Pb2ZrTiO6(110) (I4mm) [perovskite (100)] covered by IrO2(110) (P42/mnm) by ML-r2SCAN+rVV10 with HSE06 band edges (remark: this method failed a lab check) => electron Schottky barrier 1.95 eV
CaH2(100) (Pnma) covered by Au(111) (Fm-3m) by ML-r2SCAN+rVV10 with HSE06 band edges (remark: this method failed a lab check) => electron Schottky barrier 1.84 eV